Surrogate-model predictions

Crystal, Functional, Remark, Work of separation [J/m²]
Fm-3m Al(111) on R-3 ZnSnF6(11-20), ML-predicted r²SCAN+rVV10, this method failed a lab check: work of separation, 1
NiSi(001) (Pnma) grown on ZnPdF6(01-12) (R-3), ML-predicted r²SCAN+rVV10, this method failed a lab check: work of separation, 3.7
YI3(0001) (R-3) grown on BaMg2P2(0001) (P-3m1), ML-predicted r²SCAN+rVV10, -, 0.3
Mo3Si(100) (Pm-3n) grown on InSe(0001) (P6_3/mmc), ML-predicted r²SCAN+rVV10, this method failed a lab check: work of separation, 1.8
Fm-3m MgSe(100) on R-3m NaHoS2(10-14), ML-predicted r²SCAN+rVV10, -, 1
Sb(0001) (R-3m) grown on C(0001) (P6_3/mmc), ML-predicted r²SCAN+rVV10, -, 0.2
Ge(100) (Fd-3m) grown on MnO2(100) (P4_2/mnm), ML-predicted r²SCAN+rVV10, -, 1.7
TaSi2(10-10) (P6_422) grown on TiS3(001) (P2_1/m), ML-predicted r²SCAN+rVV10, this method failed a lab check: work of separation, 1.9
Imma Zn2SnO4(010) [spinel (110)] on F-43m AlSb(110), ML-predicted r²SCAN+rVV10, -, 2.2
F-43m InAs(110) on Pnnm FeSe2(010), ML-predicted r²SCAN+rVV10, -, 0.6
Nb5Se4(100) (I4/m) grown on Co2MnSi(111) (Fm-3m), ML-predicted r²SCAN+rVV10, -, 1.9
P63/m Si3N4(0001) on Fm-3m Cs2ZrCl6(111), ML-predicted r²SCAN+rVV10, -, 0.5
BaO(100) (Fm-3m) grown on PbF4(001) (I4/mmm), ML-predicted r²SCAN+rVV10, -, 1.1
V3Si(111) (Pm-3n) grown on BAs(111)B (F-43m), ML-predicted r²SCAN+rVV10, this method failed a lab check: work of separation, 3.5
film of Na(110) on PbO(001), ML-predicted r²SCAN+rVV10, this method failed a lab check: a work of adhesion's change between two substrates, 0.3
R-3m Sb(0001) on F-43m InP(111)A, ML-predicted r²SCAN+rVV10, this method failed a lab check: work of separation, 0.5